Properties predicted by machine learning for real and hypothetical materials:

| Crystal | Symmetry | Functional | Drude plasma energy ħΩ_p [eV] |
|---|---|---|---|
| V5Cr4Ni | P4/mmm | ML-r²SCAN | 4.03 |
| trigonal Ba4AgTe2Pt2 | P-31m, #162 | ML-r²SCAN | 1.97 |
| tetragonal BaIr2Al2 | I4/mmm, #139 | ML-r²SCAN | 3.18 |
| Nb4Cu16Ir3Pd | F-43m | ML-r²SCAN | 2.55 |